1. film of Dy (101̄1) on Rb₂Se (111): ML-r2SCAN+rVV10 with HSE06 band edges (remark: this method failed a lab check; 4f levels left out) n-type Schottky barrier -0.15 eV
2. Hf₂PdSi₄ (171) in Cmcm, #63: ML-LDA work function φ 4.66 eV
3. CuMg₂InS₄ in I4̄2m, #121, vacant S site (VS), at the chemical potential limit most favorable to the defect: ML-r2SCAN with HSE06 band edges (remark: further charges may be stable) defect formation energy with EF halfway between the VBM and CBM 1.89 eV
4. NbPCl₁₀ in P1̄, #2: ML-r2SCAN+rVV10 electron band mass 4.3 mₑ